ML-DFT-r2SCAN gives Ba₂Pd₆GaSb (R3̄m) a 450 nm reflectance of 49.3 %.

ML-DFT-r2SCAN predicts that Pt₆InSn (P4/mmm) has a 450 nm reflectance of 62.0 %.